Estimated by a model fitted to DFT

Within ML-predicted r2SCAN+rVV10, ZnO(10-10) with a Ge2ON2(110) overlayer is found to have an ideal work of separation (W_sep) of 2.09 J m⁻². Within ML-predicted r2SCAN+rVV10, Im-3m Mo(100) on Fd-3m LaRu2(111) is found to have an ideal work of separation (W_sep) of 3.56 J m⁻².